Surrogate-model predictions

monoclinic HfO2 (P21/c), Mg on Hf's site next to Te on O's site by ML-HSE06 (remark: shallow levels aren't counted) -> ε(0/2+) − Ev 2.19 eV
beta-Ga2O3 (C2/m), P on Ga's site next to a vacancy of O by estimated HSE06 (remark: shallow levels aren't counted) -> ε(2+/4+) − Ev 2.3 eV
quartz (silica) (P3221, No. 154), substitutional aluminum on the silicon site adjacent to substitutional calcium on the silicon site by ML-HSE06 (remark: shallow levels aren't counted) -> ε(2-/-) − Ev 3.52 eV
theta-Al2O3 (C2/m), Ca on Al's site next to Hf on Al's site by estimated HSE06 (remark: shallow levels aren't counted) -> ε(+/2+) − Ev 0.07 eV
4H-SiC (P63mc), Al on C's site next to O on C's site by surrogate HSE06 (remark: shallow levels aren't counted) -> ε(0/+) − Ev 2.43 eV